Na3MgBeCrF13 [C2] / ML-hybrid DFT (HSE06) / predicted electronic band gap: 2.53 eV